Machine-learning estimates for real and hypothetical materials (not calculations)

| compound | space group | theory | remark | predicted band gap [eV] |
|---|---|---|---|---|
| Rb2CdGeS4 | #121 | ML-hybrid DFT (HSE06) | - | 3.54 |
| SrAlAsS | Pca21 | ML-hybrid DFT (HSE06) | - | 2.38 |
| Ca12Ta6MnPtO48 | #2 | ML-hybrid DFT (HSE06) | - | 2.59 |
| Rb2Ca2UO6 | #12 | ML-hybrid DFT (HSE06) | - | 4.30 |
| CsNd2CuSe4 | #10 | ML-hybrid DFT (HSE06) | 4f levels left out | 1.71 |
| SbOs3O9 | P-3c1 | ML-hybrid DFT (HSE06) | - | 0.00 |
| FrAgCu2Cl4 | #23 | ML-hybrid DFT (HSE06) | - | 3.58 |
| Ca5Sr3O8 | #166 | ML-hybrid DFT (HSE06) | - | 5.04 |
| Ra2CaNpO6 | #12 | ML-hybrid DFT (HSE06) | - | 4.22 |
| Na5(O2)I3 | #127 | ML-hybrid DFT (HSE06) | - | 3.75 |
| Zr2Sr2AlSb | I-42d | ML-hybrid DFT (HSE06) | - | 0.00 |
| K5NpMo2Pd8O8 | #7 | ML-hybrid DFT (HSE06) | - | 0.00 |
| In5As4P | #115 | ML-GW (G0W0@r2SCAN) | - | 0.55 |
| RbBaNbO4 | #14 | ML-hybrid DFT (HSE06) | - | 5.87 |
| Ba3GeSe5 | #193 | ML-hybrid DFT (HSE06) | - | 1.20 |
| Na11LaTiAs6 | #62 | ML-DD-RSH-CAM | - | 1.76 |